Rough figures, taken from calculations and perturbed at random.

Within approximate r2SCAN+rVV10 with HSE06 band edges, the hole injection barrier for a hexagonal Co(0001)/rhombohedral MgTiO3(0001) Schottky contact (remark: this method failed a lab check: a barrier's change between two metals on one substrate) comes to 3.5 eV.
Applied to the InGaP2(110)/TaC interface (remark: this method failed a lab check: a barrier's change between two contacts on one III–V crystal; this method failed a lab check: a barrier's change between two nitrides or other such compounds on Si or Ge), approximate r2SCAN with HSE06 band edges gives the hole injection barrier as about 0.91 eV.
The approximate r2SCAN+rVV10 with HSE06 band edges number for the hole injection barrier of an orthorhombic NiSb2(010)/triclinic HfZrO4(001) [baddeleyite (001)] Schottky contact (remark: this method failed a lab check: a barrier's change between two metals on one substrate) is about 3.51 eV.
Question: For the BP(001)/Li interface (remark: this method failed a lab check: a barrier's change between two contacts on one III–V crystal; this method failed a lab check: a barrier's change between two nitrides or other such compounds on Si or Ge), what is the hole injection barrier in approximate r2SCAN with HSE06 band edges? Answer: about 1.2 eV.
The approximate r2SCAN with HSE06 band edges value of the hole injection barrier for Y5Sn3 on SiGe(001) (remark: this method failed its lab check) is about 0.47 eV.
For a cubic Au(111)/TiO2(101) [I41/amd] Schottky contact (remark: this method failed a lab check: a barrier's change between two metals on one substrate), approximate r2SCAN+rVV10 with HSE06 band edges gives the hole injection barrier as about 3.86 eV.
For the InP(100)/Mo2B interface (remark: this method failed its lab check), we find the approximate r2SCAN with HSE06 band edges hole injection barrier to be 0.41 eV.
The predicted hole injection barrier for the ZnO(000-1)/NbRh3 interface (remark: this method failed its lab check), using approximate r2SCAN with HSE06 band edges, is 2.35 eV.
Q: What is the approximate r2SCAN with HSE06 band edges hole injection barrier for the 6H-SiC(000-1)/Nb3Os interface (remark: this method failed its lab check)? A: 1.89 eV.
For a tetragonal In(101)/tetragonal Tb2O2Te(101) Schottky contact (remark: this method failed a lab check: a barrier's change between two metals on one substrate; 4f levels left out), approximate r2SCAN+rVV10 with HSE06 band edges gives the hole injection barrier as 0.92 eV.
For reference, the approximate r2SCAN with HSE06 band edges hole injection barrier for the N-terminated diamond(111)/PtGa2 interface (remark: this method failed its lab check) is 4.69 eV.
According to approximate r2SCAN+rVV10 with HSE06 band edges, the hole injection barrier for a hexagonal Hf(0001)/cubic Li2Te(111) Schottky contact (remark: this method failed a lab check: a barrier's change between two metals on one substrate) equals about 2.3 eV.
As for a cubic HfW2(110)/cubic ScAuSn(110) Schottky contact (remark: this method failed a lab check: a barrier's change between two metals on one substrate), the hole injection barrier with approximate r2SCAN+rVV10 with HSE06 band edges comes out at -0.01 eV.
The approximate r2SCAN with HSE06 band edges data give the hole injection barrier for ZrCu5 on ZnO(10-10) (remark: this method failed its lab check) as 2.7 eV.
